## Mg2Zn3Ga (P63/mmc)
ML-r²SCAN results
volume-normalised absorption cross-section of a small spherical particle in water over 400–700 nm: 6.2 μm²/μm³

## Nb₄Mo₂Ir₉Pt₉ (P6̄m2, hexagonal)
ML-r²SCAN results
volume-normalised absorption cross-section of a small spherical particle in water over 400–700 nm: 7.2 μm²/μm³

## SrSc₂Ti₅C₃O₂ (P1̄, triclinic)
ML-r²SCAN results
volume-normalised absorption cross-section of a small spherical particle in water over 400–700 nm: 20 μm²/μm³

## MgPt2Cu (P-1)
ML-r²SCAN results
volume-normalised absorption cross-section of a small spherical particle in water over 400–700 nm: 18 μm²/μm³

## Ni₂ScSn (Pmmn, orthorhombic)
ML-r²SCAN results
volume-normalised absorption cross-section of a small spherical particle in water over 400–700 nm: 16 μm²/μm³

## GeSn₄In₃ (I4/mmm, tetragonal)
ML-r²SCAN results
volume-normalised absorption cross-section of a small spherical particle in water over 400–700 nm: 4.7 μm²/μm³

## CuTiGa (P4/nmm)
ML-r²SCAN results
volume-normalised absorption cross-section of a small spherical particle in water over 400–700 nm: 14 μm²/μm³

## Ga₂V₈Ge (P4/mmm, tetragonal)
ML-r²SCAN results
volume-normalised absorption cross-section of a small spherical particle in water over 400–700 nm: 10 μm²/μm³

## Ba₃Zn₃Al (Cmcm, orthorhombic)
ML-r²SCAN results
volume-normalised absorption cross-section of a small spherical particle in water over 400–700 nm: 24 μm²/μm³

## La5Ge6 (Cmmm)
ML-r²SCAN results
volume-normalised absorption cross-section of a small spherical particle in water over 400–700 nm: 15 μm²/μm³

## Zr₃Au₂Al₄ (C2/m, monoclinic)
ML-r²SCAN results
volume-normalised absorption cross-section of a small spherical particle in water over 400–700 nm: 14 μm²/μm³

## Ti5NbSn2 (P-4m2)
ML-r²SCAN results
volume-normalised absorption cross-section of a small spherical particle in water over 400–700 nm: 15 μm²/μm³

## Gd9Mg2Ga12Co (P-3m1)
ML-r²SCAN results
volume-normalised absorption cross-section of a small spherical particle in water over 400–700 nm: 13 μm²/μm³

## Sc₃Pd₄In₂ (C2/m, monoclinic)
ML-r²SCAN results
volume-normalised absorption cross-section of a small spherical particle in water over 400–700 nm: 19 μm²/μm³

## ZnCu₂Au (Pmmn, orthorhombic)
ML-r²SCAN results
volume-normalised absorption cross-section of a small spherical particle in water over 400–700 nm: 25 μm²/μm³

## Re2OsC (P63mc)
ML-r²SCAN results
volume-normalised absorption cross-section of a small spherical particle in water over 400–700 nm: 8.0 μm²/μm³

## Hf3CuSb2P (Fd-3m)
ML-r²SCAN results
volume-normalised absorption cross-section of a small spherical particle in water over 400–700 nm: 13 μm²/μm³

## Sc₂TaTi₃Cu₃Au₃ (C2/m, monoclinic)
ML-r²SCAN results
volume-normalised absorption cross-section of a small spherical particle in water over 400–700 nm: 16 μm²/μm³

## KNa₂Zr₆S₁₂ (Cmcm, orthorhombic)
ML-r²SCAN results
volume-normalised absorption cross-section of a small spherical particle in water over 400–700 nm: 3.7 μm²/μm³

## HfFe₂Ge₂ (I4/mmm, tetragonal)
ML-r²SCAN results
volume-normalised absorption cross-section of a small spherical particle in water over 400–700 nm: 16 μm²/μm³

## Sc₂Ir₃Ga₃ (Pmmm, orthorhombic)
ML-r²SCAN results
volume-normalised absorption cross-section of a small spherical particle in water over 400–700 nm: 14 μm²/μm³

## O8Co (I4/mmm)
ML-r²SCAN results
volume-normalised absorption cross-section of a small spherical particle in water over 400–700 nm: 9 μm²/μm³

## SrLaO2 (Pmma)
ML-r²SCAN results
volume-normalised absorption cross-section of a small spherical particle in water over 400–700 nm: 24 μm²/μm³

## CoNiGeO₃ (Imm2, orthorhombic)
ML-r²SCAN results
volume-normalised absorption cross-section of a small spherical particle in water over 400–700 nm: 15 μm²/μm³